Estimates, from a fitted model

# ML-estimated highest phonon frequency [cm⁻¹]; ML-estimated bulk modulus [GPa]; ML-estimated average volume per atom [Å³]; ML-estimated ΔH_f [eV atom⁻¹]
Ir0.7Co0.3O2 766 262 10.46 -0.9
Ho₂SrTe₄ 161 42.4 33.7 -1.7
cubic NiS₁.₈₁Se₀.₁₉ (Pa-3, cubic) 462 91 15.63 -0.43
AlErMo₂O₉ 1001 66 14.44 -2.7
AgNdP₂S₇ 582 36.5 22.2 -0.8
Cd2Se3Sr 190 45.2 27.4 -1.2
Ce₂Si₄Ti₃ 416 106 18.87 -0.8
Hg₀.₉Cd₀.₁Te 151 43.6 33.5 -0.20
AlGd₂O₇Ta 882 174 12.01 -3.6
Ho2I4O 395 23.0 33.0 -2.1
Dy₂O₁₁Se₄ 889 40.1 14.64 -1.9
Nb₄O₂₀SnSr₆Zn₂ 827 145 12.85 -3.0
TiFeBi0.85Nd0.15PbO6 711 98 12.85 -2.0
Ba0.4968Ca0.1242Cd0.3Sr0.079F2 457 61 15.84 -3.6
FeHoSe 247 81 19.24 -1.1
CdSiTe₃ 454 31.5 30.6 -0.31